Estimated by a model fitted to DFT

P63/mmc Pt2B(10-10) on R-3m La2GeI2(0001) / ML-predicted r2SCAN+rVV10 (remark: this method failed a lab check: work of separation) / interfacial work of separation 0.37 J/m^2
Fm-3m La(110) on Pm-3m CoAl(110) / ML-predicted r2SCAN+rVV10 / interfacial work of separation 2.72 J/m^2
MoSi$_2$(110) deposited on Lu(0001) / ML-predicted r2SCAN+rVV10 / interfacial work of separation 3.46 J/m^2
ZrGe(010) deposited on V$_8$N(100) / ML-predicted r2SCAN+rVV10 / interfacial work of separation 3.97 J/m^2
InGaN$_2$(010) [wurtzite (10-10)] deposited on K$_2$HgO$_2$(110) / ML-predicted r2SCAN+rVV10 / interfacial work of separation 0.86 J/m^2
interface between Bi(0001) and B-terminated MgB$_2$(10$\bar{1}$4) / ML-predicted r2SCAN+rVV10 (remark: this method has passed no lab check, and failed one on pairs that react) / interfacial work of separation 0.74 J/m^2
Pm-3m TiIr3(110) on I4/mmm Y2BiO2(103) / ML-predicted r2SCAN+rVV10 / interfacial work of separation 2.23 J/m^2
AlInN$_2$(100) [wurtzite (11-20)] deposited on K$_2$PtS$_2$(011) / ML-predicted r2SCAN+rVV10 / interfacial work of separation 0.65 J/m^2
Pm-3m SrHg(110) on P31c Si3N4(10-10) / ML-predicted r2SCAN+rVV10 (remark: this method failed a lab check: work of separation) / interfacial work of separation 2.33 J/m^2
Pt(110) deposited on LiZnN(110) / ML-predicted r2SCAN+rVV10 (remark: this method failed a lab check: work of separation) / interfacial work of separation 2.9 J/m^2
V(100) deposited on SrZn$_2$As$_2$(10$\bar{1}$1) / ML-predicted r2SCAN+rVV10 (remark: this method failed a lab check: work of separation) / interfacial work of separation 2.28 J/m^2
RuSb$_2$(010) deposited on SnSe$_2$(0001) / ML-predicted r2SCAN+rVV10 / interfacial work of separation 0.44 J/m^2
Ir(110) deposited on Pt$_3$Si(10$\bar{1}$) / ML-predicted r2SCAN+rVV10 / interfacial work of separation 4.41 J/m^2
LaCu$_2$(0001) deposited on ThN(111) / ML-predicted r2SCAN+rVV10 / interfacial work of separation 2.84 J/m^2
Zr$_5$Te$_6$(11$\bar{2}$0) deposited on Zr$_3$GeO$_8$(001) / ML-predicted r2SCAN+rVV10 (remark: this method failed a lab check: work of separation) / interfacial work of separation 1.88 J/m^2
Ta$_2$Ni(211) deposited on Ba$_2$MgWO$_6$(111) / ML-predicted r2SCAN+rVV10 (remark: this method failed a lab check: work of separation) / interfacial work of separation 1.99 J/m^2
GaSb(100) deposited on Mg$_2$Si(110) / ML-predicted r2SCAN+rVV10 / interfacial work of separation 0.98 J/m^2
interface between Mo(110) and WSi$_2$(101) / ML-predicted r2SCAN+rVV10 (remark: this method has passed no lab check, and failed one on pairs that react) / interfacial work of separation 4.36 J/m^2
I41md TaP(001) on I4/mmm TiAl3(101) / ML-predicted r2SCAN+rVV10 / interfacial work of separation 4.09 J/m^2
W$_2$C(101) deposited on BaH$_2$(011) / ML-predicted r2SCAN+rVV10 (remark: this method failed a lab check: work of separation) / interfacial work of separation 2.28 J/m^2
Pb$_3$O$_4$(110) deposited on Ge(111) / ML-predicted r2SCAN+rVV10 / interfacial work of separation 1.06 J/m^2
I4/mmm Pt2Si(101) on Fm-3m TbAs(100) / ML-predicted r2SCAN+rVV10 / interfacial work of separation 1.75 J/m^2
Nb$_3$Sn(100) deposited on TiSi$_2$(010) (Cmcm) / ML-predicted r2SCAN+rVV10 / interfacial work of separation 3.43 J/m^2
Pnma Cr3C2(001) on Fd-3m La2Sn2O7(100) / ML-predicted r2SCAN+rVV10 (remark: this method failed a lab check: work of separation) / interfacial work of separation 2.02 J/m^2
Ta$_2$N(10$\bar{1}$0) deposited on Pb(110) / ML-predicted r2SCAN+rVV10 / interfacial work of separation 2.14 J/m^2
P63/mcm Sc5Ge3(0001) on Im-3m Ta(111) / ML-predicted r2SCAN+rVV10 / interfacial work of separation 3.85 J/m^2
AlTi$_4$N$_3$(0001) deposited on RbNdSe$_2$(10$\bar{1}$4) / ML-predicted r2SCAN+rVV10 (remark: this method failed a lab check: work of separation) / interfacial work of separation 1.56 J/m^2
Ru$_5$Si$_3$(010) deposited on Cr$_3$C(011) / ML-predicted r2SCAN+rVV10 / interfacial work of separation 5.23 J/m^2
NiAs(10$\bar{1}$1) deposited on Ti(10$\bar{1}$0) / ML-predicted r2SCAN+rVV10 / interfacial work of separation 4.13 J/m^2
LaB$_6$(111) deposited on InN(10$\bar{1}$0) / ML-predicted r2SCAN+rVV10 (remark: this method failed a lab check: work of separation) / interfacial work of separation 1.79 J/m^2
Sr$_3$SnO(100) deposited on YMg(100) / ML-predicted r2SCAN+rVV10 / interfacial work of separation 1.48 J/m^2
interface between Cr(110) and InTaO$_4$($\bar{1}$11) / ML-predicted r2SCAN+rVV10 (remark: this method failed a lab check: a work of adhesion's change between two substrates) / interfacial work of separation 2.37 J/m^2